ML estimates for known or invented materials (not simulated directly)

We ran ML-r2SCAN+rVV10 on non-crystalline Bi$_2$O$_3$–ZnO–SnO$_2$–WO$_3$ (24.2 mol% Bi$_2$O$_3$, 46 mol% ZnO, 17.4 mol% SnO$_2$, 12.4 mol% WO$_3$) (remark: a learned potential made the glass) and found that its Young's modulus is 63 GPa.
When non-crystalline Ga$_9$Ge$_{18}$As$_{18}$Se$_{55}$ (at.%) is calculated with ML-r2SCAN+rVV10 (remark: a learned potential made the glass), the Young's modulus is 22 GPa.
We ran ML-r2SCAN+rVV10 on non-crystalline Ta$_2$O$_5$–Y$_2$O$_3$–ZnO (70.9 mol% Ta$_2$O$_5$, 10.9 mol% Y$_2$O$_3$, 18.2 mol% ZnO) (remark: a learned potential made the glass) and found that its Young's modulus is 95 GPa.
When amorphous Ni43Ta42Cu15 oxide is calculated with ML-r2SCAN+rVV10 (remark: a learned potential made the glass), the Young's modulus is 97 GPa.
When amorphous Al58Ni21Fe17W4 is calculated with ML-r2SCAN meta-GGA (remark: a learned potential made the glass; the modulus is about 15% above a fully relaxed glass's), the Young's modulus is 133 GPa.
We ran ML-r2SCAN+rVV10 on non-crystalline Ge$_{28}$As$_{23}$Te$_{29}$Se$_{20}$ (at.%) (remark: a learned potential made the glass) and found that its Young's modulus is 23 GPa.
When amorphous Co57B32Si11 is calculated with ML-r2SCAN meta-GGA (remark: a learned potential made the glass; the modulus is about 15% above a fully relaxed glass's), the Young's modulus is 214 GPa.
When non-crystalline Al$_2$O$_3$–HfO$_2$–SiO$_2$ (62.6 mol% Al$_2$O$_3$, 21.1 mol% HfO$_2$, 16.3 mol% SiO$_2$) is calculated with ML-r2SCAN+rVV10 (remark: a learned potential made the glass), the Young's modulus is 149 GPa.
When a-Co$_{76}$Mo$_7$B$_{17}$ (at.%) is calculated with ML-r2SCAN meta-GGA (remark: a learned potential made the glass; the modulus is about 15% above a fully relaxed glass's), the Young's modulus is 177 GPa.
We ran ML-r2SCAN+rVV10 on non-crystalline Ga$_{17}$Te$_{38}$Se$_{39}$S$_6$ (at.%) (remark: a learned potential made the glass) and found that its Young's modulus is 22 GPa.
We ran ML-r2SCAN+rVV10 on non-crystalline Al$_2$O$_3$–MgO (39.9 mol% Al$_2$O$_3$, 60.1 mol% MgO) (remark: a learned potential made the glass) and found that its Young's modulus is 136 GPa.
We ran ML-r2SCAN+rVV10 on non-crystalline HfO$_2$–Ga$_2$O$_3$ (70.1 mol% HfO$_2$, 29.9 mol% Ga$_2$O$_3$) (remark: a learned potential made the glass) and found that its Young's modulus is 132 GPa.
When non-crystalline ZrO$_2$–SiO$_2$–Y$_2$O$_3$–Ta$_2$O$_5$ (46.2 mol% ZrO$_2$, 28.7 mol% SiO$_2$, 13.7 mol% Y$_2$O$_3$, 11.2 mol% Ta$_2$O$_5$) is calculated with ML-r2SCAN+rVV10 (remark: a learned potential made the glass), the Young's modulus is 106 GPa.
We ran ML-r2SCAN+rVV10 on non-crystalline Al$_{0.52}$Si$_{0.48}$O$_{1.44}$N$_{0.2}$ (remark: a learned potential made the glass) and found that its Young's modulus is 121 GPa.
When a-Ni$_{62}$La$_{31}$Ti$_7$ (at.%) is calculated with ML-r2SCAN meta-GGA (remark: a learned potential made the glass; the modulus is about 15% above a fully relaxed glass's), the Young's modulus is 53 GPa.
When amorphous Mn26Co27H36Si11 at 2.616 g/cm³ is calculated with ML-r2SCAN+rVV10 (remark: a learned potential made the glass), the Young's modulus is 225 GPa.
When non-crystalline SiO$_2$–MgO–B$_2$O$_3$ (72.5 mol% SiO$_2$, 23.8 mol% MgO, 3.6 mol% B$_2$O$_3$) is calculated with ML-r2SCAN+rVV10 (remark: a learned potential made the glass), the Young's modulus is 71 GPa.
When amorphous Fe74B23P3 is calculated with ML-r2SCAN meta-GGA (remark: a learned potential made the glass; the modulus is about 15% above a fully relaxed glass's), the Young's modulus is 183 GPa.
When amorphous Si43Y33B24 oxide is calculated with ML-r2SCAN+rVV10 (remark: a learned potential made the glass), the Young's modulus is 77 GPa.
We ran ML-r2SCAN+rVV10 on non-crystalline Si$_{14}$Te$_{32}$Se$_{54}$ (at.%) (remark: a learned potential made the glass) and found that its Young's modulus is 15 GPa.
When amorphous B40Si32Al28 oxide is calculated with ML-r2SCAN+rVV10 (remark: a learned potential made the glass), the Young's modulus is 56 GPa.
When amorphous Y58Ga26Ge16 oxide is calculated with ML-r2SCAN+rVV10 (remark: a learned potential made the glass), the Young's modulus is 107 GPa.
We ran ML-r2SCAN+rVV10 on non-crystalline Ge$_{56}$Sb$_{15}$Te$_{20}$Se$_9$ (at.%) (remark: a learned potential made the glass) and found that its Young's modulus is 42 GPa.
When amorphous Al70Cu30 is calculated with ML-r2SCAN meta-GGA (remark: a learned potential made the glass; the modulus is about 15% above a fully relaxed glass's), the Young's modulus is 103 GPa.